Estimates from a network trained on simulations (not simulated directly):

ML-r2SCAN, quasi-harmonic to first order predicts that Y2Cu2Hg (Imma, orthorhombic) has a mean linear thermal expansion coefficient at room temperature from r2SCAN of 14.8 ppm/°C.
ML-r²SCAN predicts that amorphous Si46La41Sc13 oxynitride with 36% N (remark: a learned potential made the glass) has a formation energy per atom of -2.66 eV per atom.